Predictions of a model fitted to DFT for real and hypothetical materials (not simulated directly)

[ML-DFT (r2SCAN)] Sc3Au on top of SiO2 (remark: a learned potential made the glass; this method failed a lab check): effective work function = 3.37 eV
[ML-DFT (r2SCAN)] largely disordered SrZr on top of Al2O3, with 7 interfacial O atoms per nm² (remark: a learned potential made the glass; this method failed a lab check): effective work function = 3.05 eV
[ML-DFT (r2SCAN)] VNb on top of HfO2 (remark: a learned potential made the glass; this method failed a lab check): effective work function = 3.72 eV
[ML-DFT (r2SCAN)] crystalline Mo3Tl on amorphous Al2O3 with 2 O/nm² between them (remark: a learned potential made the glass; this method failed a lab check): effective work function = 4.34 eV
[ML-DFT (r2SCAN)] Hf3Ti on top of Al2O3, with 4.5 interfacial O atoms per nm² (remark: a learned potential made the glass; this method failed a lab check): effective work function = 3.61 eV
[ML-DFT (r2SCAN)] crystalline Cr on top of HfSiO4, with 2 interfacial O atoms per nm² (remark: a learned potential made the glass; this method failed a lab check): effective work function = 4.34 eV
[ML-DFT (r2SCAN)] crystalline Mo3Be on top of ZrO2 (remark: a learned potential made the glass; this method failed a lab check): effective work function = 3.93 eV
[ML-DFT (r2SCAN)] crystalline MoZrC2 on top of Al2O3 (remark: a learned potential made the glass; this method failed a lab check): effective work function = 3.96 eV
[ML-DFT (r2SCAN)] Re3Pd on top of HfO2 (remark: a learned potential made the glass; this method failed a lab check): effective work function = 4.28 eV
[ML-DFT (r2SCAN)] Cd3Pt on top of HfO2, with 2 interfacial O atoms per nm² (remark: a learned potential made the glass; this method failed a lab check): effective work function = 4.68 eV
[ML-DFT (r2SCAN)] crystalline TaZr on top of HfO2, with 2 interfacial O atoms per nm² (remark: a learned potential made the glass; this method failed a lab check): effective work function = 3.64 eV
[ML-DFT (r2SCAN)] LuAu on top of Al2O3 (remark: a learned potential made the glass; this method failed a lab check): effective work function = 3.53 eV
[ML-DFT (r2SCAN)] crystalline Al3TaC4 on amorphous Al2O3 with 7 O/nm² between them (remark: a learned potential made the glass; this method failed a lab check): effective work function = 4.33 eV
[ML-DFT (r2SCAN)] Pt3Os on top of ZrO2 (remark: a learned potential made the glass; this method failed a lab check): effective work function = 4.91 eV
[ML-DFT (r2SCAN)] crystalline Ti3Ni on top of HfSiO4 (remark: a learned potential made the glass; this method failed a lab check): effective work function = 3.95 eV
[ML-DFT (r2SCAN)] MnSi3 on top of ZrO2 (remark: a learned potential made the glass; this method failed a lab check): effective work function = 3.90 eV
[ML-DFT (r2SCAN)] Pd3Ni on top of ZrO2, with 2 interfacial O atoms per nm² (remark: a learned potential made the glass; this method failed a lab check): effective work function = 5.18 eV
[ML-DFT (r2SCAN)] crystalline Ru3Y on amorphous HfO2 (remark: a learned potential made the glass; this method failed a lab check): effective work function = 3.90 eV
[ML-DFT (r2SCAN)] crystalline Mo3WC4 on top of HfO2 (remark: a learned potential made the glass; this method failed a lab check): effective work function = 4.32 eV
[ML-DFT (r2SCAN)] crystalline MoNbN2 on top of ZrO2 (remark: a learned potential made the glass; this method failed a lab check): effective work function = 3.71 eV
[ML-DFT (r2SCAN)] Hf3Al on top of Al2O3 (remark: a learned potential made the glass; this method failed a lab check): effective work function = 3.67 eV
[ML-DFT (r2SCAN)] crystalline Ti on amorphous ZrO2 with 2 O/nm² between them (remark: a learned potential made the glass; this method failed a lab check): effective work function = 3.52 eV
[ML-DFT (r2SCAN)] Al3Ru on top of Al2O3 (remark: a learned potential made the glass; this method failed a lab check): effective work function = 3.63 eV
[ML-DFT (r2SCAN)] largely disordered LuTi on top of HfSiO4, with 7 interfacial O atoms per nm² (remark: a learned potential made the glass; this method failed a lab check): effective work function = 3.59 eV